Surrogate-model predictions

compound & space group & case & method & result \\
\hline
wurtzite AlN & P63mc & nearest-neighbour pair of Ca substituting for Al and the Cl_N substitutional defect & estimated HSE06 & binding energy (positive if they attract) (between neutral defects) 4.72 eV \\
silicon & - & one N atom in place of a host Si atom immediately neighbouring Pd on the Si sublattice & ML-estimated HSE06 & binding energy, neutral complex from neutral partners 1.55 eV \\
m-HfO2 & - & interstitial K and one Al atom in place of a host Hf atom on neighbouring sites & ML-HSE06 & binding energy associated with Al_Hf(-1) + K_i(+1) → Al_Hf–K_i(0) 1.06 eV \\
wurtzite GaN & P63mc & complex of a single O interstitial and Te at a site normally held by N at nearest-neighbour separation & ML-predicted HSE06 & binding energy (positive if they attract) (Fermi level at mid-gap) 0.22 eV \\
β-Ga2O3 & - & antimony on the gallium site next to interstitial nickel & surrogate HSE06 & binding energy (positive if they attract) (Sb_Ga(+2) + Ni_i(+1) → Sb_Ga–Ni_i(+3)) -0.95 eV \\
zinc-blende GaAs & F-43m & Ta on the Ga sublattice as a nearest neighbour of Be at a site normally held by Ga & ML-estimated HSE06 & binding energy (positive if they attract) (Be_Ga(-1) + Ta_Ga(+2) → Be_Ga–Ta_Ga(+1)) 0.52 eV \\
θ-Al2O3 & - & one Be atom in an interstitial position as a nearest neighbour of a single F interstitial & ML-HSE06 & binding energy (positive if they attract) (Fermi level at the valence band's top) -0.19 eV \\
4H-SiC & - & Be_Si-N_Si pair & surrogate HSE06 & pair binding energy at total charge -2 0.43 eV \\